Machine-learning estimates, not calculations

ML-predicted r2SCAN+rVV10 run on C2/c YNbO4(010) on I41/a SrWO4(112) finished: work of separation W_sep = 1 J/m^2
ML-predicted r2SCAN+rVV10 run on Fm-3m LaMg3(110) on P-4m2 HgCdTe2(100) [zincblende (110)] (remark: this method failed a lab check: work of separation) finished: work of separation W_sep = 1.6 J/m^2
ML-predicted r2SCAN+rVV10 run on CuPd(110) on CoSi2(111) (fluorite structure) (remark: this method has passed no lab check, and failed one on pairs that react) finished: work of separation W_sep = 3.7 J/m^2
ML-predicted r2SCAN+rVV10 run on antifluorite-structured Na2O(110)–Al3Sc(111) interface (remark: this method failed a lab check: a work of adhesion's change between two substrates) finished: work of separation W_sep = 1.3 J/m^2
ML-predicted r2SCAN+rVV10 run on SbI3(0001) (R-3)/ZrO2(101) (P42/nmc) junction finished: work of separation W_sep = 0.3 J/m^2
ML-predicted r2SCAN+rVV10 run on ScS(100) (Fm-3m)/NbC(100) (Fm-3m) junction finished: work of separation W_sep = 1.3 J/m^2
ML-predicted r2SCAN+rVV10 run on Cmcm ScGe(001) on Cmcm CrB(010) finished: work of separation W_sep = 3.7 J/m^2
ML-predicted r2SCAN+rVV10 run on YMg(110) (Pm-3m)/InGaSb2(100) (P-4m2) [zincblende (110)] junction (remark: this method failed a lab check: work of separation) finished: work of separation W_sep = 1.7 J/m^2
ML-predicted r2SCAN+rVV10 run on Pt3Ge(112) (I4/mcm)/ZnGeP2(110) (I-42d) junction (remark: this method failed a lab check: work of separation) finished: work of separation W_sep = 2.4 J/m^2
ML-predicted r2SCAN+rVV10 run on Pt-terminated delafossite-structured PtCoO2(0001)–Cd(0001) interface (remark: this method has passed no lab check, and failed one on pairs that react) finished: work of separation W_sep = 3.4 J/m^2
ML-predicted r2SCAN+rVV10 run on ZrRh3(110) (Pm-3m)/LaZn(110) (Pm-3m) junction finished: work of separation W_sep = 4.2 J/m^2
ML-predicted r2SCAN+rVV10 run on rhombohedral trifluoride-structured AlF3(10−10)–Pt(001) interface (remark: this method failed a lab check: a work of adhesion's change between two substrates) finished: work of separation W_sep = 0.2 J/m^2
ML-predicted r2SCAN+rVV10 run on FeB-structured ZrSi(111)–V(110) interface (remark: this method has passed no lab check, and failed one on pairs that react) finished: work of separation W_sep = 3.9 J/m^2
ML-predicted r2SCAN+rVV10 run on Zr5Al3C(0001) (P63/mcm)/Li2Se(111) (Fm-3m) junction (remark: this method failed a lab check: work of separation) finished: work of separation W_sep = 1.1 J/m^2
ML-predicted r2SCAN+rVV10 run on HoRh(111) (Pm-3m)/Mo2N(001) (I41/amd) junction finished: work of separation W_sep = 3.3 J/m^2
ML-predicted r2SCAN+rVV10 run on ZrCl2(0001) (R3m)/PdF4(110) (Fdd2) junction finished: work of separation W_sep = 0.8 J/m^2
ML-predicted r2SCAN+rVV10 run on FeP2(010) (Pnnm)/AlPO4(0001) (P3121) junction finished: work of separation W_sep = 1.3 J/m^2
ML-predicted r2SCAN+rVV10 run on O-terminated delafossite-structured PdCoO2(0001)–Au(001) interface (remark: this method has passed no lab check, and failed one on pairs that react) finished: work of separation W_sep = 2 J/m^2
ML-predicted r2SCAN+rVV10 run on Sb(0001) on MoC(10−10) (tungsten carbide structure) (remark: this method has passed no lab check, and failed one on pairs that react) finished: work of separation W_sep = 1 J/m^2
ML-predicted r2SCAN+rVV10 run on TbMg(100) (Pm-3m)/TaSi2(10-11) (P6422) junction finished: work of separation W_sep = 3.2 J/m^2
ML-predicted r2SCAN+rVV10 run on Mg(0001) (P63/mmc)/HfB2(0001) (P6/mmm) junction finished: work of separation W_sep = 4 J/m^2
ML-predicted r2SCAN+rVV10 run on Ni2Si(001) (Pnma)/Pt(111) (Fm-3m) junction finished: work of separation W_sep = 4.5 J/m^2
ML-predicted r2SCAN+rVV10 run on LaPt2(100) (Fd-3m)/LaTaO4(001) (P21/c) junction (remark: this method failed a lab check: work of separation) finished: work of separation W_sep = 1.9 J/m^2
ML-predicted r2SCAN+rVV10 run on Cu(110) (Fm-3m)/YF3(010) (Pnma) junction (remark: this method failed a lab check: work of separation) finished: work of separation W_sep = 0.5 J/m^2